ML-r²SCAN+rVV10 gives Cu2Mo2Te5 [P2/m, no. 10] a predicted bandgap energy of 0.0 eV.

ML-r²SCAN+rVV10 with HSE06 band edges gives the hexagonal InN(10-10)/rhombohedral Al2O3(0001) heterojunction a valence-band offset (InN minus Al2O3) of 1.9 eV.

ML-r2SCAN gives AcZrO2N [Pmm2, no. 25] (remark: without LO-TO splitting) a highest optical phonon frequency at Γ of 745 cm^-1.

ML-r2SCAN predicts that the (110) Ta5Pd2Au4 surface [I4/mmm, no. 139] has a work function of 4.7 eV.

ML-r²SCAN with HSE06 band edges predicts that a Pm_Cu center in MgCuP [Pnma, no. 62] (remark: further charges may be stable; 4f levels left out) has a (+1/0) defect level above the top of the valence band of 0.5 eV.

ML-r²SCAN+rVV10 with HSE06 band edges predicts that the Bi(0001)/Al2SiO5(101) interface has a Schottky barrier height for electrons of 2.7 eV.

ML-r2SCAN gives SrHfZr2O7 [I-4m2] a formation energy of -3.7 eV per atom.

ML-HSE06 + SOC gives In0.5Ga0.5As0.9375Sb0.0625/Al0.875Ga0.125As0.9375Sb0.0625 on GaAs(001) (remark: this method failed a lab check) a conduction-band offset (Al0.875Ga0.125As0.9375Sb0.0625 minus In0.5Ga0.5As0.9375Sb0.0625) of 0.5 eV.

ML-r2SCAN gives Ni7Ru3 [P63mc] a predicted bandgap energy of 0.0 eV.

ML-r2SCAN gives Gd3YO6 [R-3, no. 148] (remark: without LO-TO splitting) a highest optical phonon frequency at Γ of 593 cm^-1.

ML-r2SCAN gives Sr8Au2InN [Cmmm] a Drude plasma frequency of 2.0 eV.

ML-r²SCAN+rVV10 predicts that rhombohedral CrCl3(0001)/orthorhombic FeP2(001) (remark: this method failed a lab check) has a W_sep of 0.4 J m⁻².

ML-r²SCAN with HSE06 band edges gives the Be4B/diamond(100) metal-semiconductor junction (remark: this method failed a lab check) a Schottky barrier height for electrons of 4.5 eV.

ML-r2SCAN gives non-crystalline Zr24.9Si12.2O40.3N22.6 (remark: a learned potential made the glass) a static dielectric constant ε_0 of 20.

ML-r²SCAN+rVV10 gives Ni2ZnAs2 [P63mc, no. 186] a predicted bandgap energy of 0.0 eV.

ML-r²SCAN+rVV10 gives Ti2SbTe2 (2L) (remark: this method failed a lab check) a work of separation W_sep of 0.38 J m⁻².